Calculated results with some random noise added

We ran approximate HSE06 on the Sn_C-V_C pair in diamond and found that its +1/0 level, VBM-referenced is 0.62 eV.
We ran approximate HSE06 on the C_O-H_i complex in monoclinic HfO2 and found that its E(-1/-3) − E_VBM is 4.64 eV.
We ran approximate HSE06 on the nearest-neighbour pair of a vacancy left by a missing Ga atom and F substituting for O in β-Ga2O3 and found that its transition level above valence band (-1/-2) is 2.34 eV.
When substitutional Mg on the Ti sublattice in anatase (TiO2) is calculated with approximate HSE06 (remark: the host may rearrange around Mg_Ti(+2); the host may rearrange around Mg_Ti(+1)), the position of the +2/+1 level above the VBM is 0.35 eV.
We ran approximate HSE06 on B on Mg's site next to Ti on Mg's site in rock-salt MgO (remark: B_Mg–Ti_Mg(-2) has rearranged away from the named sites; the host may rearrange around B_Mg–Ti_Mg(-2); some electrons of B_Mg–Ti_Mg(-2) may be the host's own; B_Mg–Ti_Mg can rearrange into a lower defect) and found that its -1/-2 ionization level above the VBM is 6.1 eV.
We ran approximate HSE06 on the Al_Ga-Zn_Ga pair in InGaZnO4 (P2/m) (an ordered alloy) and found that its thermodynamic charge transition level (0/-1) from the valence band is 0.35 eV.
When the F_O-V_O complex in theta-Al2O3 is calculated with approximate HSE06, the transition level above valence band (0/-1) is 6.41 eV.
We ran approximate HSE06 on the O_C substitutional defect as a nearest neighbour of Ti substituting for Si in 4H-SiC and found that its transition level above valence band (+1/0) is 2.06 eV.